Nb3 Rh2 Si1 (Fd3̄m) was studied in ML-r²SCAN (remark: without LO-TO splitting), where its top optical phonon equals 390 cm-1. Within ML-r²SCAN, scandium pyrosilicate (P2₁/c) is found to have a static permittivity of 10. Within ML-r²SCAN, NaAgF4 (I4/mcm) is found to have a shear modulus of 22 GPa. Within ML-r2SCAN+rVV10, Bi3 Cl16 Hg1 Li3 Pb1 (P2₁) is found to have an energy of formation of -1.4 eV/atom.